Compound; Symmetry; Theory; Total intensity of the IR-active modes [km/mol]
Sr3Ca3Pb2C8O24; P-1; ML-r²SCAN and HSE06; 25538